Estimates for ideal, clean interfaces

When hexagonal strontium (0001) covered by cubic NdZn (111) is calculated with ML-r2SCAN+rVV10, the work of separation is 1.44 J/m². When orthorhombic strontium bismuth tantalate (100) covered by cubic iridium (110) is calculated with ML-r2SCAN+rVV10 (remark: this method failed a lab check: work of separation), the work of separation is 2.37 J/m². We ran ML-r2SCAN+rVV10 on tetragonal SmSF (001) covered by tetragonal Pd4Se (100) (remark: this method failed a lab check: work of separation) and found that its work of separation is 1.7 J/m². We ran ML-r2SCAN+rVV10 on tetragonal tin monoxide (001) covered by cubic LuRh2 (111) (remark: this method failed a lab check: work of separation) and found that its work of separation is 1.94 J/m².